Predictions of a model fitted to DFT for real and hypothetical materials

We ran ML-r2SCAN with HSE06 band edges on copper incorporated on the magnesium sublattice in KNaMg₂P₂ (P4mm) (at the allowed chemical potentials that minimize its formation energy) (remark: further charges may be stable) and found that its formation energy with Fermi level in mid gap is 0.83 eV. When interstitial iridium in Bi₃SbTe₆ (P2₁/m) is calculated with an ML model of the study of a defect (r2SCAN+rVV10, against HSE06's band edges) (remark: further charges may be stable), the defect's formation energy in mid-gap, under the growth that favours it is 1.90 eV. When a native hafnium interstitial in LiHfSbS₄ (Imma) (at the allowed chemical potentials that minimize its formation energy) is calculated with ML-r2SCAN+rVV10 with HSE06 band edges (remark: further charges may be stable), the formation energy with Fermi level in mid gap is 0.85 eV. We ran ML-r2SCAN+rVV10 with HSE06 band edges on sulfur on the cadmium site in ordered CdTe₀.₇₅S₀.₂₅ (Pmn2₁) (at the allowed chemical potentials that minimize its formation energy) (remark: further charges may be stable) and found that its formation energy with Fermi level in mid gap is 2.25 eV. When barium incorporated on the potassium sublattice in Cs₂K₆Ag₃Sb₃S₁₅ (C2/c) (at the allowed chemical potentials that minimize its formation energy) is calculated with ML-r2SCAN+rVV10 with HSE06 band edges (remark: further charges may be stable), the formation energy with Fermi level in mid gap is 0.54 eV. When Li on Sr's site in SrO (Fm-3m) (in the growth that favours it most) is calculated with ML-r2SCAN with HSE06 band edges (remark: further charges may be stable), the formation energy with Fermi level in mid gap is 0.37 eV. We ran ML-r2SCAN with HSE06 band edges on selenium on the copper site in SrCuScSe₂S (Cmcm) (at the allowed chemical potentials that minimize its formation energy) (remark: further charges may be stable) and found that its formation energy with Fermi level in mid gap is 2.13 eV. When antimony incorporated on the germanium sublattice in copper zinc germanium selenide (Cu₂ZnGeSe₄) (I4̄2m) (at the allowed chemical potentials that minimize its formation energy) is calculated with ML-r2SCAN with HSE06 band edges (remark: further charges may be stable), the formation energy with Fermi level in mid gap is 1.08 eV. When F on O's site in Pb4ZrTi3O12 (I4mm) (in the growth that favours it most) is calculated with ML-r2SCAN with HSE06 band edges (remark: further charges may be stable), the formation energy with Fermi level in mid gap is -0.12 eV. When interstitial Cu in CuCdAlS3 (Cm) (in the growth that favours it most) is calculated with ML-r2SCAN+rVV10 with HSE06 band edges (remark: further charges may be stable), the formation energy with Fermi level in mid gap is 1.40 eV. We ran ML-r2SCAN with HSE06 band edges on N on Te's site in SrCuTeF (P4/nmm) (in the growth that favours it most) (remark: further charges may be stable) and found that its formation energy with Fermi level in mid gap is 3.31 eV. When nickel incorporated on the gallium sublattice in ordered Ga₀.₈₇₅Al₀.₁₂₅P (F4̄3m) is calculated with an ML model of the study of a defect (r2SCAN, against HSE06's band edges) (remark: further charges may be stable), the defect's formation energy in mid-gap, under the growth that favours it is 1.30 eV. When silicon incorporated on the aluminum sublattice in dicalcium aluminate (Ca₂Al₂O₅) (Fmmm) (at the allowed chemical potentials that minimize its formation energy) is calculated with ML-r2SCAN with HSE06 band edges (remark: further charges may be stable), the formation energy with Fermi level in mid gap is -0.07 eV. When interstitial fluorine in Sc₂MoO₆ (P2/c) is calculated with an ML model of the study of a defect (r2SCAN, against HSE06's band edges) (remark: further charges may be stable), the defect's formation energy in mid-gap, under the growth that favours it is 2.62 eV. We ran ML-r2SCAN with HSE06 band edges on boron incorporated on the germanium sublattice in calcium metagermanate (CaGeO₃) (I4₁/a) (at the allowed chemical potentials that minimize its formation energy) (remark: further charges may be stable) and found that its formation energy with Fermi level in mid gap is 1.40 eV. When chromium incorporated on the gallium sublattice in ordered Ga₀.₂₅Al₀.₇₅N (Pm) is calculated with an ML model of the study of a defect (r2SCAN, against HSE06's band edges, with one trapped carrier's self-interaction removed) (remark: further charges may be stable), the defect's formation energy in mid-gap, under the growth that favours it is 1.41 eV. When As vacancy in Sr3Al2As4 (C2/c) (in the growth that favours it most) is calculated with ML-r2SCAN+rVV10 with HSE06 band edges (remark: further charges may be stable), the formation energy with Fermi level in mid gap is 1.74 eV. We ran an ML model of the study of a defect (r2SCAN+rVV10, against HSE06's band edges) on interstitial hydrogen in ordered In₀.₇₅Ga₀.₂₅Sb (P4̄3m) (remark: further charges may be stable) and found that its defect's formation energy in mid-gap, under the growth that favours it is 1.73 eV. We ran ML-r2SCAN with HSE06 band edges on aluminum incorporated on the zirconium sublattice in ordered Hf₀.₂₅Zr₀.₇₅O₂ (P1) (at the allowed chemical potentials that minimize its formation energy) (remark: further charges may be stable) and found that its formation energy with Fermi level in mid gap is 1.03 eV. We ran an ML model of the study of a defect (r2SCAN+rVV10, against HSE06's band edges) on interstitial Cu in InSe (P63/mmc) (remark: further charges may be stable) and found that its defect's formation energy in mid-gap, under the growth that favours it is 0.83 eV. When Be on B's site in CuBC4N4 (F-43m) is calculated with an ML model of the study of a defect (r2SCAN, against HSE06's band edges) (remark: further charges may be stable), the defect's formation energy in mid-gap, under the growth that favours it is 0.56 eV. When nitrogen incorporated on the oxygen sublattice in Y₃TaO₇ (C222₁) (at the allowed chemical potentials that minimize its formation energy) is calculated with ML-r2SCAN with HSE06 band edges (remark: further charges may be stable), the formation energy with Fermi level in mid gap is 1.06 eV. When antimony incorporated on the nitrogen sublattice in Ca₃VN₃ (Cmcm) (at the allowed chemical potentials that minimize its formation energy) is calculated with ML-r2SCAN with HSE06 band edges (remark: further charges may be stable), the formation energy with Fermi level in mid gap is 2.94 eV. When bromine incorporated on the tellurium sublattice in CaSn₃Te₄ (R3m) (at the allowed chemical potentials that minimize its formation energy) is calculated with ML-r2SCAN+rVV10 with HSE06 band edges (remark: further charges may be stable), the formation energy with Fermi level in mid gap is 0.85 eV. We ran ML-r2SCAN+rVV10 with HSE06 band edges on silver incorporated on the zinc sublattice in ordered ZnTe₀.₅Se₀.₅ (I4̄2d) (at the allowed chemical potentials that minimize its formation energy) (remark: further charges may be stable) and found that its formation energy with Fermi level in mid gap is 0.24 eV. When interstitial S in Ga4SnSb2Te (I-42m) is calculated with an ML model of the study of a defect (r2SCAN+rVV10, against HSE06's band edges) (remark: further charges may be stable), the defect's formation energy in mid-gap, under the growth that favours it is 2.34 eV. When iron incorporated on the aluminum sublattice in CuZnAl₂Si₃BN₈ (P4̄) is calculated with an ML model of the study of a defect (r2SCAN, against HSE06's band edges) (remark: further charges may be stable), the defect's formation energy in mid-gap, under the growth that favours it is 0.22 eV. We ran ML-r2SCAN with HSE06 band edges on Gd on Sn's site in SnO2 (P42/mnm) (in the growth that favours it most) (remark: further charges may be stable) and found that its formation energy with Fermi level in mid gap is 2.27 eV. We ran ML-r2SCAN with HSE06 band edges on Ge vacancy in Ba6Zr4Ge3O18 (P21) (in the growth that favours it most) (remark: further charges may be stable) and found that its formation energy with Fermi level in mid gap is 0.67 eV. When lithium incorporated on the cadmium sublattice in Cd₂MgTe₂Se (Cmc2₁) (at the allowed chemical potentials that minimize its formation energy) is calculated with ML-r2SCAN+rVV10 with HSE06 band edges (remark: further charges may be stable), the formation energy with Fermi level in mid gap is 0.28 eV. When Ce on Ta's site in CsTaB2O6 (Pmn21) (in the growth that favours it most) is calculated with ML-r2SCAN with HSE06 band edges (remark: further charges may be stable), the formation energy with Fermi level in mid gap is 1.35 eV. When interstitial hydrogen in ordered InAs₀.₁₂₅P₀.₈₇₅ (C2/m) is calculated with an ML model of the study of a defect (r2SCAN+rVV10, against HSE06's band edges) (remark: further charges may be stable), the defect's formation energy in mid-gap, under the growth that favours it is 1.38 eV.